Machine-learning estimates, not calculations

compound; symmetry; case; theory; result
Y3Al5O12; -; Br on interstitial sites in the +3 charge state, garnet; surrogate r2SCAN; migration barrier 1.41 eV
TiO2; -; diffusing Co interstitials carrying total charge +2, rutile; surrogate HSE06; energy barrier for diffusion (excluding formation) 1.17 eV
zinc-blende GaSb; -; interstitial N atoms, q = -2; estimated r2SCAN; rate-limiting migration barrier 1.13 eV
Y2O3; -; Cl interstitial in the +1 charge state, bixbyite; estimated r2SCAN; migration enthalpy 1.62 eV
Cu2O; Pn-3m; W migration by the interstitial mechanism, cuprite, charge 0; ML-estimated HSE06; kinetic barrier to long-range diffusion 1.31 eV
HfO2; -; Ag interstitial carrying total charge 0, monoclinic; ML-HSE06; migration barrier 2.1 eV
SiC; F-43m; mobile interstitial Co carrying total charge 0, 3C; ML-predicted HSE06; migration energy 1.75 eV
GaN; P63mc; vacancy-mediated Se_N (V_N partner) with charge +2, wurtzite; ML-predicted HSE06; migration energy 4.41 eV
TaC; -; Pd on the C site paired with a C vacancy, rock-salt; ML-r2SCAN; kinetic barrier to long-range diffusion 3.89 eV
monoclinic ZrO2; -; +1 state of mobile interstitial Na; surrogate HSE06; migration barrier 2.36 eV
CaF2; Fm-3m; vacancy-mediated S diffusion, fluorite-type, on F's site, paired with a vacancy of F, charge 0; ML-predicted r2SCAN; long-range migration barrier 1.52 eV
SiGe, ordered as zinc blende (the real alloy is random); -; interstitial C atoms with charge -1; estimated r2SCAN; migration barrier 0.65 eV
Al2O3; -; Cd_Al–V_Al complex in the -4 charge state, θ-phase; surrogate r2SCAN; activation energy for migration 2.51 eV
wurtzite AlN; -; Ar(i) with charge 0; ML-HSE06; kinetic barrier to long-range diffusion 1.14 eV
CdTe; F-43m; +1 state of Au(i), zinc-blende; surrogate r2SCAN; hopping barrier for long-range diffusion 0.48 eV
fcc Ag; -; In_Ag + V_Ag complex; ML-predicted r2SCAN; rate-limiting migration barrier 0.67 eV
ZnTe; F-43m; 0 state of Sn_int, zinc-blende; ML-estimated HSE06; migration barrier 0.71 eV
Ni; Fm-3m; Cl(Ni) diffusing via V(Ni), fcc; surrogate r2SCAN; long-range migration barrier 1.23 eV
W; Im-3m; Ge_W–V_W pair, bcc; surrogate r2SCAN; diffusion barrier 2.19 eV
In2O3; Ia-3; W substituting In and migrating via a In vacancy [0], bixbyite; ML-r2SCAN; migration energy 3.23 eV
Ge; Fd-3m; vacancy-mediated Se diffusion, diamond-cubic, on Ge's site, paired with a vacancy of Ge, charge +1; ML-HSE06; diffusion barrier 1.46 eV
GaP; F-43m; substitutional Mo on the Ga sublattice diffusing with a Ga vacancy with charge -2, zinc-blende; ML-predicted r2SCAN; migration barrier 2.31 eV
WSe2; P63/mmc; +2 state of interstitial Si atoms, bulk 2H; ML-estimated r2SCAN; kinetic barrier to long-range diffusion 1.26 eV
ZnO; P63mc; Al migration by the interstitial mechanism, wurtzite, charge +1; ML-r2SCAN; migration barrier 1.14 eV